Machine-learning estimates, not calculations

Si-I, copper interstitial neighboring bismuth at a substitutional site (Cu_i–Bi_Si) | estimated DFT-HSE06 | binding energy (positive if they attract) (Fermi level at the conduction band's bottom): 0.31 eV
α-quartz O2Si (space group No. 154), tin substitutional on silicon neighboring a sodium substitutional on silicon (Sn_Si–Na_Si) | estimated DFT-HSE06 | binding energy (positive if they attract) (between neutral defects): 0.86 eV
InGaZnO4 (space group P2/m), Be on In's site next to Be on Zn's site, an ordered alloy | estimated DFT-HSE06 | binding energy (positive if they attract) (Be_In(0) + Be_Zn(0) → Be_In–Be_Zn(0)): 0.12 eV
wurtzite GaN, fluorine interstitial neighboring a nitrogen monovacancy (F_i–V_N) | ML-predicted DFT-HSE06 | binding energy (positive if they attract) (v_N(+1) + F_i(-1) → v_N–F_i(0)): 1.72 eV
beta-N4Si3 (space group No. 176), carbon substitutional on nitrogen neighboring a boron substitutional on silicon (C_N–B_Si) | ML-DFT-HSE06 | binding energy (positive if they attract) (B_Si(0) + C_N(+1) → B_Si–C_N(+1)): 1.49 eV
alpha-Al2O3 (space group No. 167), tin substitutional on aluminum neighboring a beryllium substitutional on aluminum (Sn_Al–Be_Al) | ML-DFT-HSE06 | binding energy (positive if they attract) (Be_Al(0) + Sn_Al(+1) → Be_Al–Sn_Al(+1)): 0.29 eV
rutile SnO2 (space group P42/mnm), Li on Sn's site next to Zn on Sn's site | ML-predicted DFT-HSE06 | binding energy (positive if they attract) (between neutral defects): 1.84 eV
hexagonal La2O3, carbon substitutional on lanthanum neighboring an aluminum substitutional on lanthanum (C_La–Al_La) | surrogate DFT-HSE06 | binding energy (positive if they attract) (Al_La(+1) + C_La(+4) → Al_La–C_La(+5)): 0.27 eV
4H-CSi, zinc substitutional on silicon neighboring a beryllium substitutional on silicon (Zn_Si–Be_Si) | surrogate DFT-HSE06 | binding energy (positive if they attract) (Be_Si(-1) + Zn_Si(-1) → Be_Si–Zn_Si(-2)): -0.01 eV
sphalerite (SZn), hydrogen interstitial neighboring a magnesium substitutional on zinc (H_i–Mg_Zn) | ML-predicted DFT-HSE06 | binding energy (positive if they attract) (Fermi level at mid-gap): 0.18 eV
m-O2Zr, silicon substitutional on zirconium neighboring a gallium substitutional on oxygen (Si_Zr–Ga_O) | surrogate DFT-HSE06 | binding energy (positive if they attract) (Ga_O(+3) + Si_Zr(0) → Ga_O–Si_Zr(+3)): 2.53 eV
zinc-blende GaSb, niobium substitutional on gallium neighboring a cadmium substitutional on gallium (Nb_Ga–Cd_Ga) | ML-DFT-HSE06 | binding energy (positive if they attract) (Fermi level at the valence band's top): 0.06 eV
C-type O3Y2, native yttrium interstitial neighboring an antimony substitutional on yttrium (Y_i–Sb_Y) | ML-DFT-HSE06 | binding energy (positive if they attract) (Sb_Y(0) + Y_i(+3) → Sb_Y–Y_i(+3)): 0.82 eV
zinc-blende Si0.5Ge0.5, scandium substitutional on germanium neighboring a carbon substitutional on germanium (Sc_Ge–C_Ge), ordered arrangement of the alloy atoms | ML-predicted DFT-HSE06 | binding energy (positive if they attract) (Fermi level at mid-gap): 0.35 eV
ordered Hf0.5Zr0.5O2 (space group No. 7), titanium substitutional on hafnium neighboring a beryllium substitutional on hafnium (Ti_Hf–Be_Hf), ordered arrangement of the alloy atoms | ML-DFT-HSE06 | binding energy (positive if they attract) (Be_Hf(+1) + Ti_Hf(0) → Be_Hf–Ti_Hf(+1)): 0.43 eV
wurtzite AlN, carbon interstitial neighboring a tin substitutional on aluminum (C_i–Sn_Al) | estimated DFT-HSE06 | binding energy (positive if they attract) (Sn_Al(+1) + C_i(-1) → Sn_Al–C_i(0)): 1.13 eV
zinc-blende AsGa (space group No. 216), manganese interstitial neighboring a selenium substitutional on arsenic (Mn_i–Se_As) | ML-estimated DFT-HSE06 | binding energy (positive if they attract) (Se_As(+1) + Mn_i(+1) → Se_As–Mn_i(+2)): -0.24 eV
HfO4Si (space group No. 141), nitrogen interstitial neighboring a tungsten substitutional on silicon (N_i–W_Si) | ML-DFT-HSE06 | binding energy (positive if they attract) (between neutral defects): 2.89 eV
O4SiZr (space group No. 141), zirconium monovacancy neighboring a zirconium antisite on the oxygen site (V_Zr–Zr_O) | surrogate DFT-HSE06 | binding energy (positive if they attract) (Zr_O(+6) + v_Zr(-2) → Zr_O–v_Zr(+4)): 7.79 eV
c-In2O3, fluorine interstitial neighboring a sodium substitutional on indium (F_i–Na_In) | ML-predicted DFT-HSE06 | binding energy (positive if they attract) (Na_In(-1) + F_i(-1) → Na_In–F_i(-2)): 0.66 eV
monoclinic HfO2 (space group P21/c), Ni on Hf's site next to interstitial Cu | ML-DFT-HSE06 | binding energy (positive if they attract) (Ni_Hf(-2) + Cu_i(+1) → Ni_Hf–Cu_i(-1)): 1.33 eV
rock-salt MgO, zinc substitutional on magnesium neighboring an aluminum substitutional on magnesium (Zn_Mg–Al_Mg) | ML-estimated DFT-HSE06 | binding energy (positive if they attract) (Al_Mg(+1) + Zn_Mg(0) → Al_Mg–Zn_Mg(+1)): 0.07 eV
2H-Se2W (space group No. 194), lithium interstitial neighboring a lithium interstitial (Li_i–Li_i) | ML-DFT-HSE06 | binding energy (positive if they attract) (Li_i(+1) + Li_i(+1) → Li_i–Li_i(+2)): -0.38 eV
diamond-cubic Ge (space group Fd-3m), Si on Ge's site next to interstitial Be | ML-DFT-HSE06 | binding energy (positive if they attract) (between neutral defects): 0.26 eV
wurtzite ZnO (space group P63mc), Cl on O's site next to P on Zn's site | ML-predicted DFT-HSE06 | binding energy (positive if they attract) (Cl_O(+1) + P_Zn(+1) → Cl_O–P_Zn(+2)): -0.47 eV
β-Ga2O3, scandium substitutional on gallium neighboring an arsenic substitutional on oxygen (Sc_Ga–As_O) | estimated DFT-HSE06 | binding energy (positive if they attract) (Fermi level at the conduction band's bottom): -0.25 eV